YLuCu4 / ML-estimated Debye temperature θ_D / 180 kelvin
ZnGeO3 / ML-estimated shear modulus / 49.8 gigapascals
RbPtI3 / ML-estimated formation enthalpy / -0.70 eV/atom
AsN / ML-estimated E_g / 1.92 eV
Ba2InN2Cl / ML-estimated E_g / 2.03 eV
GdCoN2 / ML-estimated Debye temperature θ_D / 450 kelvin
Rb4CoAuS5 / ML-estimated E_g / 2.02 eV
SH10C5 / ML-estimated highest zone-center phonon frequency / 3600 cm-1
Nd9P5O5 / ML-estimated Debye temperature θ_D / 310 kelvin
AgC6 / ML-estimated highest zone-center phonon frequency / 2200 cm-1
ScNd9Mg2Ge3Se23 / ML-estimated Debye temperature θ_D / 230 kelvin
SrTiCuSe4 / ML-estimated thermal conductivity / 1.0 W/mK
NaSr3CaNb3O12 / ML-estimated highest zone-center phonon frequency / 820 cm-1
RbYb(WO4)2 / ML-estimated Debye temperature θ_D / 290 kelvin
Na2RbBe2F7 / ML-estimated E_g / 10.53 eV
Mn3GaSi2 / ML-estimated Vickers hardness / 1133 HV